Calculated results with some random noise added

approximate HSE06 gives Ag on Zn's site next to In on Zn's site in wurtzite ZnO in P63mc a binding energy Eb (positive = bound) for (Ag(Zn)-In(Zn))^{×} from Ag(Zn)′ + In(Zn)^{•} of 0.63 eV.
approximate HSE06 gives an O–Te defect pair (O(i)–Te(Si)) in c-Si a binding energy Eb (positive = bound) for (Te(Si)-O(i))^{•} from Te(Si)^{•} + O(i)^{×} of -0.14 eV.
approximate HSE06 gives a Sn–Mo defect pair (Sn(In)–Mo(In)) in bixbyite In2O3 (remark: at or just beyond a band edge in HSE06) an E(2+/+) - E_VBM of 2.91 eV.
approximate r²SCAN gives In migration by the vacancy mechanism in AlN in P63mc (wurtzite, on Al's site, paired with a vacancy of Al, charge -3) a migration barrier in the (0 0 1) plane of 2.06 eV.
approximate HSE06 predicts that a W–Se defect pair (W(Mo)–Se(S)) in molybdenite (MoS2) in P63/mmc has a binding energy Eb (positive = bound) for neutral defects of -0.08 eV.
approximate HSE06 predicts that Ni hopping between interstitial positions in wurtzite GaN (charge state 0) has a migration barrier in the (0 0 1) plane of 1.02 eV.
approximate HSE06 predicts that Nb on Hf's site next to Sr on Hf's site in monoclinic HfO2 in P21/c has an E(-/2-) - E_VBM of 4.67 eV.
approximate HSE06 predicts that C on O's site next to Cl on O's site in α-Al2O3 in R-3c has an E(+/0) - E_VBM of 4.01 eV.